Estimated by a model fitted to DFT

C (Fd-3m), Au on C's site next to interstitial Li by ML-estimated HSE06 -> pair binding energy for Au$_{C}$[2-] + Li$_{i}$[0] -> (Au$_{C}$-Li$_{i}$)[2-] (positive means attraction) 5.15 eV
anatase titanium dioxide (I4$_1$/amd), complex of an aluminum atom occupying a titanium lattice site and a cobalt interstitial defect (Al$_{Ti}$–Co$_{i}$) by ML-estimated HSE06 -> pair binding energy for Al$_{Ti}$[1-] + Co$_{i}$[1+] -> (Al$_{Ti}$-Co$_{i}$)[0] (positive means attraction) 0.26 eV
zircon-type hafnium silicate (I4$_1$/amd), C$_{i}$ diffusion, q=0 by estimated r²SCAN -> migration barrier 1.86 eV
wurtzite aluminum nitride, complex of a phosphorus atom occupying an aluminum lattice site and a nickel interstitial defect (P$_{Al}$–Ni$_{i}$) by ML-estimated HSE06 (remark: shallow levels aren't counted) -> E(2+/0) - E$_{VBM}$ 3.6 eV
4H-silicon carbide, complex of a chlorine atom occupying a carbon lattice site and an oxygen atom occupying a carbon lattice site (Cl$_{C}$–O$_{C}$) by ML-predicted HSE06 (remark: shallow levels aren't counted) -> E(3+/2+) - E$_{VBM}$ 1.92 eV
m-hafnium oxide, complex of a carbon interstitial defect and a sodium interstitial defect (C$_{i}$–Na$_{i}$) by ML-HSE06 (remark: shallow levels aren't counted) -> E(3+/2+) - E$_{VBM}$ 2.67 eV
2H-tungsten disulfide (P6$_3$/mmc), complex of a phosphorus atom occupying a sulfur lattice site and a scandium atom occupying a tungsten lattice site (P$_{S}$–Sc$_{W}$) by surrogate HSE06 (remark: shallow levels aren't counted) -> E(1-/2-) - E$_{VBM}$ 0.77 eV
ordered zinc-blende InGaAs$_2$ (P$\bar{4}$m2), Ti$_{i}$ diffusion, q=+4 by ML-estimated r²SCAN -> migration barrier 1.5 eV
zirconium silicate (I4$_1$/amd), complex of an aluminum atom occupying a silicon lattice site and a tantalum atom occupying a zirconium lattice site (Al$_{Si}$–Ta$_{Zr}$) by ML-HSE06 (remark: shallow levels aren't counted) -> E(1-/2-) - E$_{VBM}$ 6.16 eV
c-boron arsenide, complex of an aluminum atom occupying a boron lattice site and a sodium interstitial defect (Al$_{B}$–Na$_{i}$) by ML-HSE06 -> pair binding energy for Al$_{B}$[0] + Na$_{i}$[1+] -> (Al$_{B}$-Na$_{i}$)[1+] (positive means attraction) 0.15 eV
zinc-blende SiGe (F-43m), W on Si's site next to interstitial Cu, an ordered alloy by surrogate HSE06 (remark: shallow levels aren't counted) -> E$_{CBM}$ - E(2+/1+) 0.93 eV
diamond cubic silicon, complex of a substitutional potassium atom and a substitutional phosphorus atom (K$_{Si}$–P$_{Si}$) by surrogate HSE06 (remark: shallow levels aren't counted) -> E(2+/1+) - E$_{VBM}$ 0.09 eV
zinc-blende gallium arsenide (F$\bar{4}$3m), complex of an arsenic-on-gallium antisite defect and a beryllium atom occupying a gallium lattice site (As$_{Ga}$–Be$_{Ga}$) by estimated HSE06 (remark: shallow levels aren't counted) -> E$_{CBM}$ - E(0/1-) 0.26 eV
wurtzite gallium nitride (P6$_3$mc), migration of the Ta$_{Ga}$–V$_{Ga}$ pair, q=-1 by estimated HSE06 -> migration barrier 2.62 eV
β-Si3N4 (P63/m), Ag on Si's site next to Ge on Si's site by surrogate HSE06 (remark: shallow levels aren't counted) -> E(3-/5-) - E$_{VBM}$ 5.64 eV
B4 zinc oxide, complex of an aluminum atom occupying a zinc lattice site and a potassium interstitial defect (Al$_{Zn}$–K$_{i}$) by ML-estimated HSE06 -> pair binding energy for neutral defects (positive means attraction) -0.52 eV
tetragonal strontium titanate, complex of an iodine atom occupying an oxygen lattice site and a zirconium atom occupying a titanium lattice site (I$_{O}$–Zr$_{Ti}$) by ML-predicted HSE06 (remark: shallow levels aren't counted) -> E$_{CBM}$ - E(4+/3+) 2.88 eV
B1 magnesium oxide, complex of an aluminum atom occupying a magnesium lattice site and a carbon atom occupying an oxygen lattice site (Al$_{Mg}$–C$_{O}$) by ML-HSE06 -> pair binding energy for Al$_{Mg}$[1+] + C$_{O}$[2+] -> (Al$_{Mg}$-C$_{O}$)[3+] (positive means attraction) -0.29 eV
alpha-alumina, complex of a calcium atom occupying an aluminum lattice site and a hafnium atom occupying an aluminum lattice site (Ca$_{Al}$–Hf$_{Al}$) by ML-predicted HSE06 -> pair binding energy for Ca$_{Al}$[1+] + Hf$_{Al}$[1+] -> (Ca$_{Al}$-Hf$_{Al}$)[2+] (positive means attraction) 0.07 eV
zinc-blende ZnS (F$\bar{4}$3m), migration of the F$_{S}$–V$_{S}$ pair, q=+3 by ML-predicted HSE06 -> migration barrier 1.73 eV
zinc-blende gallium phosphide (F$\bar{4}$3m), migration of the F$_{P}$–V$_{P}$ pair, q=+3 by ML-r²SCAN -> migration barrier 2.44 eV
monoclinic zirconia (P2$_1$/c), complex of a magnesium atom occupying a zirconium lattice site and a tin atom occupying a zirconium lattice site (Mg$_{Zr}$–Sn$_{Zr}$) by surrogate HSE06 -> pair binding energy for Mg$_{Zr}$[2-] + Sn$_{Zr}$[0] -> (Mg$_{Zr}$-Sn$_{Zr}$)[2-] (positive means attraction) 0.12 eV
bixbyite indium oxide (Ia$\bar{3}$), Ru$_{i}$ diffusion, q=0 by surrogate r²SCAN -> migration barrier 1.42 eV
beta-Ga2O3 (C2/m), vacancy of Ga next to interstitial Cr by estimated HSE06 -> pair binding energy for V$_{Ga}$[1-] + Cr$_{i}$[2+] -> (V$_{Ga}$-Cr$_{i}$)[1+] (positive means attraction) 4.41 eV